# Output of a DFT surrogate for possibly hypothetical materials

Within ML-r²SCAN, Zn2OTe (I-42d) is found to have a vibrational free energy at 298 K of -15 meV atom⁻¹.
Within ML-r²SCAN, CrSbS (P213) is found to have a vibrational free energy at 298 K of -7 meV atom⁻¹.
Within ML-r²SCAN, Cs2YReN4 (Pmn21) is found to have a vibrational free energy at 298 K of 3 meV atom⁻¹.
Within ML-r²SCAN, NaSr2SiPb3ClO11 (P21/c) is found to have a vibrational free energy at 298 K of 22 meV atom⁻¹.
K2PbCl4 (P4/mmm) was studied in ML-r2SCAN+rVV10, where its vibrational free energy at 298 K equals -55 meV atom⁻¹.
Within ML-r²SCAN, Co3Cu (P63/mmc) is found to have a vibrational free energy at 298 K of -3 meV atom⁻¹.
Mo3Te4Se2 (P-6m2) was studied in ML-r2SCAN+rVV10, where its vibrational free energy at 298 K equals -21 meV atom⁻¹.
Within ML-r²SCAN, VMn10 (Fd-3m) is found to have a vibrational free energy at 298 K of -12 meV atom⁻¹.
Within ML-r²SCAN, Ag3SnP3Pd2O15 (P-1) is found to have a vibrational free energy at 298 K of 47 meV atom⁻¹.
Ac2O3 (Fdd2) was studied in ML-r²SCAN, where its vibrational free energy at 298 K equals -3 meV atom⁻¹.
Within ML-r²SCAN, Ag2Cu2O3 (I41/amd) is found to have a vibrational free energy at 298 K of 8 meV atom⁻¹.
AgNi2GaO4 (Pm) was studied in ML-r²SCAN, where its vibrational free energy at 298 K equals 34 meV atom⁻¹.
NaScGeO4 (Pnma) was studied in ML-r²SCAN, where its vibrational free energy at 298 K equals 44 meV atom⁻¹.
Within ML-r2SCAN+U, InCrO3 (C2/c) is found to have a vibrational free energy at 298 K of 46 meV atom⁻¹.
Within ML-r2SCAN+rVV10, FeS4 (C2/c) is found to have a vibrational free energy at 298 K of 18 meV atom⁻¹.
Pr3Zn10CoAs4O26 (P-4) was studied in ML-r²SCAN, where its vibrational free energy at 298 K equals 37 meV atom⁻¹.
Within ML-r²SCAN, BeSe (P42/mnm) is found to have a vibrational free energy at 298 K of 25 meV atom⁻¹.
Within ML-r²SCAN, Hg2Ga2O7 (P-1) is found to have a vibrational free energy at 298 K of 25 meV atom⁻¹.
SnMn2O6 (C2/m) was studied in ML-r2SCAN+rVV10, where its vibrational free energy at 298 K equals 61 meV atom⁻¹.
Within ML-r²SCAN, SrF6S8 (R-3) is found to have a vibrational free energy at 298 K of 1 meV atom⁻¹.
BaCa8ZnGa3F29 (P4/mmm) was studied in ML-r²SCAN, where its vibrational free energy at 298 K equals 16 meV atom⁻¹.
RbTlMo2O8 (P-3m1) was studied in ML-r²SCAN, where its vibrational free energy at 298 K equals 15 meV atom⁻¹.
Within ML-r²SCAN, K2Cu2O3 (I41/amd) is found to have a vibrational free energy at 298 K of 10 meV atom⁻¹.
Within ML-r²SCAN, CuZn2(PS4)2 (P-1) is found to have a vibrational free energy at 298 K of 2 meV atom⁻¹.